# Output of a DFT surrogate for materials that may not exist

GdCo2C (R-3m, No. 166) was studied in ML-DFT-r2SCAN, where its plasma frequency equals 2.34 eV.
Within ML-DFT-r2SCAN, Fe2Pd6Ge (Fmmm, No. 69) is found to have a plasma frequency of 4.86 eV.
MnRh4CuIn2 (P4/mmm, No. 123) was studied in ML-DFT-r2SCAN, where its plasma frequency equals 4.06 eV.
Within ML-DFT-r2SCAN, Y7Al3Ga7Co15Hg7 (P4/mmm) is found to have a plasma frequency of 2.33 eV.
Sc2Mn3N (C2/m, No. 12) was studied in ML-DFT-r2SCAN, where its plasma frequency equals 1.56 eV.
Within ML-r²SCAN, from the Fermi surface, Zr3TiV4CuW2 (P-3m1, No. 164) is found to have a direction-averaged plasma frequency of 2.40 eV.
ordered MnZn0.5Cd0.5Ag2S4 (C2, No. 5) was studied in ML-DFT-r2SCAN, where its plasma frequency equals 1.51 eV.
Within ML-DFT-r2SCAN, SrVPdGa2 (I-4m2, No. 119) is found to have a plasma frequency of 2.39 eV.
FePt2Sn4 (R-3m, No. 166) was studied in ML-DFT-r2SCAN, where its plasma frequency equals 4.28 eV.
CuCoPt2 (P4/mmm) was studied in ML-DFT-r2SCAN, where its plasma frequency equals 6.64 eV.
Within ML-DFT-r2SCAN, ReIr7 (P4/mmm) is found to have a plasma frequency of 7.43 eV.
Sc3TiCu4 (Pmmm, No. 47) was studied in ML-DFT-r2SCAN, where its plasma frequency equals 3.84 eV.
Within ML-DFT-r2SCAN, Sr18Al2In7Ga10Bi3 (I4/mmm, No. 139) is found to have a plasma frequency of 1.72 eV.
Within ML-DFT-r2SCAN, La3RuIr2Sn3 (P-62m, No. 189) is found to have a plasma frequency of 2.86 eV.
Within ML-DFT-r2SCAN, Sc5Zr4Zn (I-4m2, No. 119) is found to have a plasma frequency of 2.24 eV.
Ba4In9Rh2Au7 (P4/mmm, No. 123) was studied in ML-DFT-r2SCAN, where its plasma frequency equals 3.84 eV.
Pd6PbGe2 (F222, No. 22) was studied in ML-DFT-r2SCAN, where its plasma frequency equals 3.91 eV.
Within ML-DFT-r2SCAN, BaAg3Ga (Cmcm) is found to have a plasma frequency of 3.66 eV.
Within ML-DFT-r2SCAN, CoNiZnGe (F-43m) is found to have a plasma frequency of 5.92 eV.
GdMgZn6S4O4 (Fddd, No. 70) was studied in ML-DFT-r2SCAN, where its plasma frequency equals 1.74 eV.
Sr2Pd3Ga9 (C2/c, No. 15) was studied in ML-DFT-r2SCAN, where its plasma frequency equals 3.23 eV.
Within ML-DFT-r2SCAN, BaAuIn4 (Cmcm) is found to have a plasma frequency of 4.45 eV.
Within ML-DFT-r2SCAN, Sr3Mg5Ni13Sb4O7 (P4mm, No. 99) is found to have a plasma frequency of 2.65 eV.
Mg5Ge8Pt7Rh20 (P63/mmc) was studied in ML-DFT-r2SCAN, where its plasma frequency equals 2.63 eV.
CoPd4Ag (P4/mmm) was studied in ML-DFT-r2SCAN, where its plasma frequency equals 6.08 eV.
Within ML-DFT-r2SCAN, Y3In (Pm-3m, No. 221) is found to have a plasma frequency of 2.84 eV.
La5YIr3 (C2/m) was studied in ML-DFT-r2SCAN, where its plasma frequency equals 2.40 eV.
Y2Tc6Ge6MoRu3 (P-31m) was studied in ML-DFT-r2SCAN, where its plasma frequency equals 2.82 eV.
Within ML-DFT-r2SCAN, Ni8Si2Sb (C2/m, No. 12) is found to have a plasma frequency of 4.04 eV.
Within ML-DFT-r2SCAN, Sr2CaBe2Sn2 (Immm, No. 71) is found to have a plasma frequency of 2.18 eV.
Within ML-DFT-r2SCAN, La3FeGa3Si2 (P-62m, No. 189) is found to have a plasma frequency of 1.32 eV.
Sc4RhSi3 (Pmm2, No. 25) was studied in ML-DFT-r2SCAN, where its plasma frequency equals 2.86 eV.